Machine-learning estimates, not calculations

1. CoSi<sub>2</sub>(111)/PdTe<sub>2</sub>(0001) stack: estimated r2SCAN+rVV10 separation work 1.03 J/m2
2. Tl(0001) on TiSi2(111) (C54 structure): estimated r2SCAN+rVV10 (remark: this method has passed no lab check, and failed one on pairs that react) ideal work of separation (W<sub>sep</sub>) 1.02 J/m2
3. AuZn(110)/Pt<sub>2</sub>Ge(11-21) stack: estimated r2SCAN+rVV10 separation work 2.53 J/m2
4. PbS(110)/AgBr(110) stack: estimated r2SCAN+rVV10 separation work 0.93 J/m2